Crystal, Method, Conduction offset (film less substrate) [eV]
cubic Si(110)/rhombohedral ZnCO3(10-14) interface, ML-r²SCAN+rVV10 with HSE06 band edges, -1.34
cubic La2O3(110)/cubic CdS(110) interface, ML-r²SCAN+rVV10 with HSE06 band edges, 2.20
tetragonal AgGaTe2(101)/cubic CsBr(110) interface, ML-r²SCAN+rVV10 with HSE06 band edges, -2.59
cubic KMnF3(110)/orthorhombic Ca2SnO4(101) interface, ML-r²SCAN+rVV10 with HSE06 band edges, 1.16
rhombohedral ScAlCO(01-12)/cubic Cs2SnCl6(100) interface, ML-r²SCAN+rVV10 with HSE06 band edges, 0.93
monoclinic SrBiO3(011)/trigonal Ba5Nb4O15(0001) interface, ML-r²SCAN+rVV10 with HSE06 band edges, -0.90
R-3m Th3N4(0001) on Fm-3m CaF2(111), ML-r²SCAN+rVV10 with HSE06 band edges, -1.85
hexagonal LaSeF(10-14)/tetragonal SnO2(110) interface, ML-r²SCAN+rVV10 with HSE06 band edges, 1.82
I-42m Cu2HgSiTe4(001) on P-3m1 Rb2PtC2(10-10), ML-r²SCAN+rVV10 with HSE06 band edges, -1.14
"trigonal SnSe2(0001)/cubic Ge(111) interface, lattice match 2", ML-r²SCAN+rVV10 with HSE06 band edges, -0.16
hexagonal CdS(11-20)/monoclinic LuNbO4(010) interface, ML-r²SCAN+rVV10 with HSE06 band edges, -1.06
Amm2 BaTiO3(010) on I-42d CuInS2(101), ML-r²SCAN+rVV10 with HSE06 band edges, 0.00
R3m InSe(0001) on Fm-3m Rb2Te(111), ML-r²SCAN+rVV10 with HSE06 band edges, -2.50
cubic MgO(100)/orthorhombic Cs2S(100) interface, ML-r²SCAN+rVV10 with HSE06 band edges, 0.89
cubic BN(110)/cubic BeS(110) interface, ML-r²SCAN+rVV10 with HSE06 band edges, 1.01
cubic CeO2(111)/SiO2(001) (P4_12_12) interface, ML-r²SCAN+rVV10 with HSE06 band edges, -3.17